Surrogate-model predictions

estimated DFT-HSE06 run on monoclinic ZrO2 (P21/c, no. 14), Be-for-Zr substitution neighboring Ni in an interstitial position finished: binding energy of the complex ((Be_{Zr}-Ni_{i})^2- from Be_{Zr}^2- + Ni_{i}^0, energy cost of separating the pair) = 1.27 eV
ML-estimated DFT-HSE06 run on ZrSiO4 (I41/amd), Mg on Zr's site next to P on Si's site finished: binding energy of the complex (neutral pair from neutral constituents, energy cost of separating the pair) = 5.54 eV
ML-estimated DFT-HSE06 run on α-quartz SiO2 (P3221), Ca on Si's site next to Zn on Si's site (remark: shallow levels aren't counted) finished: (2-/3-) level relative to the valence band maximum = 4.42 eV
ML-predicted DFT-HSE06 run on 4H-SiC, As-for-Si substitution neighboring an O-for-Si substitution (remark: shallow levels aren't counted) finished: (3+/2+) level's depth below the conduction band minimum = 3.04 eV
estimated DFT-HSE06 run on alpha-Al2O3 (R-3c, no. 167), Li-for-Al substitution neighboring an Al vacancy defect (remark: shallow levels aren't counted) finished: (3+/2+) level relative to the valence band maximum = 0.08 eV
estimated DFT-HSE06 run on cuprite Cu2O (Pn-3m, no. 224), N_{i} diffusion, +1 charge state finished: migration barrier = 1.38 eV
surrogate DFT-HSE06 run on zinc-blende CdTe (F-43m, no. 216), Te vacancy defect neighboring Co in an interstitial position finished: binding energy of the complex (neutral pair from neutral constituents, energy cost of separating the pair) = 0.57 eV
ML-predicted DFT-HSE06 run on rutile SnO2, Nb-for-Sn substitution neighboring Cr in an interstitial position finished: binding energy of the complex ((Nb_{Sn}-Cr_{i})^4+ from Nb_{Sn}^+ + Cr_{i}^3+, energy cost of separating the pair) = -0.96 eV
surrogate DFT-r2SCAN run on diamond-cubic Si (Fd-3m, no. 227), Sn_{i} diffusion, +1 charge state finished: migration barrier = 1.18 eV
surrogate DFT-HSE06 run on rutile GeO2 (P42/mnm), Ga on Ge's site next to La on Ge's site (remark: shallow levels aren't counted) finished: acceptor ionization energy (0/-) = 0.92 eV
estimated DFT-HSE06 run on beta-Ga2O3 (C2/m), Ti on Ga's site next to interstitial C finished: binding energy of the complex ((Ti_{Ga}-C_{i})^3+ from Ti_{Ga}^+ + C_{i}^2+, energy cost of separating the pair) = -0.78 eV
surrogate DFT-HSE06 run on monoclinic HfO2 (P21/c), Lu on Hf's site next to interstitial Fe (remark: shallow levels aren't counted) finished: (3+/2+) level relative to the valence band maximum = 1.02 eV
ML-DFT-HSE06 run on bixbyite Sc2O3 (Ia-3, no. 206), As_{i} diffusion, -1 charge state finished: migration barrier = 1.22 eV
estimated DFT-r2SCAN run on zinc-blende InP (F-43m, no. 216), Al_{i} diffusion, +1 charge state finished: migration barrier = 1.25 eV
surrogate DFT-HSE06 run on HfZrO4 (Pc), Ca on Zr's site next to Si on Zr's site, an ordered alloy finished: binding energy of the complex ((Ca_{Zr}-Si_{Zr})^4- from Ca_{Zr}^2- + Si_{Zr}^2-, energy cost of separating the pair) = -0.22 eV
ML-predicted DFT-HSE06 run on β-Si3N4, Al-for-Si substitution neighboring a S-for-N substitution (remark: shallow levels aren't counted) finished: (+/0) level relative to the valence band maximum = 0.16 eV